Estimated by a model fitted to DFT

Compound; Symmetry; System; Functional; Remark; Result
wurtzite GaN; -; Hf on the Ga site next to O on the N site; ML-predicted HSE06; shallow levels aren't counted; E(+2/0) − E_VBM 3.06 eV
rutile TiO2; P42/mnm; Zn at a site normally held by Ti adjacent to F occupying one O site; estimated HSE06; shallow levels aren't counted; transition level above valence band (+2/+1) 0.2 eV